| compound | symmetry | functional | result |
|---|---|---|---|
| ordered AuIn1.5Ga3.5 | R3m | ML-DFT-r2SCAN | optical absorption per unit volume of a small spherical particle in water between 700 and 1350 nm 1.47 μm²/μm³ |
| WNi6Ir | Fmmm | ML-DFT-r2SCAN | root-mean-square Fermi velocity 2.20 ×10⁵ m/s |